Estimated by a model fitted to DFT

## 4H-SiC, nearest-neighbor pair of an extra, interstitial Co atom and a C interstitial
surrogate HSE06 results
binding energy (positive if they attract) (C_i(0) + Co_i(+1) → C_i–Co_i(+1)): 1.54 eV

## monoclinic HfO2 (space group P21/c), Be_Hf substitutional defect next to a vacant O site
surrogate HSE06 results
fixed-charge binding energy (q = -2): 0.25 eV

## wurtzite GaN, Al_Ga-Cu_i complex
ML-HSE06 results
binding energy (Fermi level at the valence band's top): 0.02 eV

## alpha-Al2O3 (space group R-3c), Li on Al's site next to P on O's site
ML-estimated HSE06 results
charge-neutral pair binding energy: 4.67 eV

## monoclinic Ga2O3, W occupying one Ga site and the Ga monovacancy on neighbouring sites
surrogate HSE06 results
remark: shallow levels aren't counted
ε(-1/-2) above the valence band maximum: 3.61 eV

## diamond cubic Si (space group Fd-3m), interstitial Si next to interstitial vanadium (V, which isn't a vacancy)
estimated HSE06 results
binding energy (positive if they attract) (Si_i(0) + vanadium_i(0) → Si_i–vanadium_i(0)): 2.46 eV